ML-r²SCAN+rVV10 with HSE06 band edges gives P3m1 CuScS2(11-20) on Fm-3m RbI(110) a valence offset (film less substrate) of 1.64 eV. ML-r²SCAN+rVV10 with HSE06 band edges predicts that Fm-3m Mg2Si(110) on I41/amd TiO2(101) has a valence offset (film less substrate) of 3.34 eV. ML-r²SCAN+rVV10 with HSE06 band edges gives zinc-blende ZnTe(110) on a tetragonal CsAuCl3(001) substrate a valence offset (film less substrate) of 0.35 eV. ML-r²SCAN+rVV10 with HSE06 band edges gives monoclinic Cu2SiSe3(010) on a tetragonal Ga2AsP(112) [zincblende (110)] substrate a valence offset (film less substrate) of 0.16 eV. ML-r²SCAN+rVV10 with HSE06 band edges gives cubic PtP2(100) on a tetragonal Cu2S(101) substrate, coincidence cell 2 a valence offset (film less substrate) of -0.02 eV. ML-r²SCAN+rVV10 with HSE06 band edges predicts that monoclinic ZnSiO3(100) on a cubic Si(100) substrate, coincidence cell 3 has a valence offset (film less substrate) of -3.61 eV. ML-r²SCAN+rVV10 with HSE06 band edges gives monoclinic NdSe2(100) on a cubic GaP(110) substrate (remark: 4f levels left out) a valence offset (film less substrate) of 0.18 eV. ML-r²SCAN+rVV10 with HSE06 band edges gives rhombohedral RbSmSe2(10-11) on an aragonite-type LaBO3(100) substrate (remark: 4f levels left out) a valence offset (film less substrate) of 2.26 eV. ML-r²SCAN+rVV10 with HSE06 band edges gives cubic ScPdSb(110) on an orthorhombic InGaN2(100) [wurtzite (11-20)] substrate a valence offset (film less substrate) of 1.61 eV. ML-r²SCAN+rVV10 with HSE06 band edges predicts that orthorhombic TcP3(100) on a TiO2(101) (P4_2/mnm) substrate has a valence offset (film less substrate) of 2.22 eV. ML-r²SCAN+rVV10 with HSE06 band edges gives antiperovskite K3OI(110) on a scheelite-type HfGeO4(112) substrate a valence offset (film less substrate) of 4.18 eV. ML-r²SCAN+rVV10 with HSE06 band edges predicts that cubic GaSb(110) on a tetragonal InGaP2(100) [zincblende (110)] substrate has a valence offset (film less substrate) of 0.79 eV. ML-r²SCAN+rVV10 with HSE06 band edges predicts that I41/amd ScPO4(100) on Fm-3m PbF2(111) has a valence offset (film less substrate) of -0.46 eV. ML-r²SCAN+rVV10 with HSE06 band edges predicts that Fm-3m YN(100) on R-3c GaF3(11-20) has a valence offset (film less substrate) of 6.24 eV. ML-r²SCAN+rVV10 with HSE06 band edges gives cubic RuSi(100) on a rhombohedral LaCuO2(01-12) substrate a valence offset (film less substrate) of 1.80 eV. ML-r²SCAN+rVV10 with HSE06 band edges gives I4/mmm Sr2TiO4(001) on P41212 SiO2(101) a valence offset (film less substrate) of 2.03 eV. ML-r²SCAN+rVV10 with HSE06 band edges gives Pn-3m Cu2O(111) on P2/c ScTaO4(010) a valence offset (film less substrate) of 2.94 eV. ML-r²SCAN+rVV10 with HSE06 band edges predicts that perovskite SrBiO3(011) on a trigonal SiO2(01-11) substrate, coincidence cell 3 has a valence offset (film less substrate) of 3.53 eV. ML-r²SCAN+rVV10 with HSE06 band edges predicts that tetragonal ZnF2(101) on a PuBr3-type DyCl3(021) substrate (remark: 4f levels left out) has a valence offset (film less substrate) of -1.81 eV. ML-r²SCAN+rVV10 with HSE06 band edges gives hexagonal InN(11-20) on a monoclinic BiVO4(010) substrate a valence offset (film less substrate) of 0.91 eV. ML-r²SCAN+rVV10 with HSE06 band edges predicts that Pnma LaLuO3(100) on Fm-3m ZrO2(110), fit 3 has a valence offset (film less substrate) of -0.13 eV. ML-r²SCAN+rVV10 with HSE06 band edges predicts that hexagonal CuAlO2(11-20) on a cubic Ge(111) substrate has a valence offset (film less substrate) of -1.85 eV. ML-r²SCAN+rVV10 with HSE06 band edges gives tetragonal CuBSe2(101) on a TiO2(100) (P4_2/mnm) substrate a valence offset (film less substrate) of 2.61 eV. ML-r²SCAN+rVV10 with HSE06 band edges gives cubic Ag2O(110) on a cubic Si(100) substrate, coincidence cell 3 a valence offset (film less substrate) of -0.61 eV.